## tetragonal CaScPt2 [P4/mmm, no. 123]
ML-r²SCAN results
spectral width of the hyperbolic regime: 0.000 eV